Surrogate-model predictions

Task: estimate the ML-estimated r2SCAN+rVV10 result for Fd-3m ScNi2(111) on Fddd TiSi2(001).
Answer: interfacial work of separation 4.99 J/m^2

Q: What does ML-estimated r2SCAN+rVV10 give for Fm-3m ScSe(100) on F-43m TbNiSb(100) (remark: this method failed a lab check: work of separation)?
A: The interfacial work of separation is 1.35 J/m^2.

Task: estimate the ML-estimated r2SCAN+rVV10 result for a Mg(0001)/Fe2P-structured Pd2Si(10−11) stack (remark: this method has passed no lab check, and failed one on pairs that react).
Answer: interfacial work of separation 2.37 J/m^2

Q: What does ML-estimated r2SCAN+rVV10 give for TaAs(103) grown on InSb(110) (remark: this method failed a lab check: work of separation)?
A: The interfacial work of separation is 0.76 J/m^2.